Machine-learning estimates for possibly hypothetical materials (not simulated directly)

When the interface between a-GaO0.91P0.39 and monolayer WSe2 is calculated with ML-r²SCAN with hybrid band edges (remark: a learned potential made the glass; this method failed a lab check), the electron barrier is -0.11 eV.